Approximate values from a learned model for possibly hypothetical materials

ML-r2SCAN+rVV10 with HSE06 band edges run on AlSb, Cr_Al, in the growth limit that most favours this defect (remark: further charges may be stable) finished: ΔE_f(q = 0) with the Fermi energy at the VBM = 1.45 eV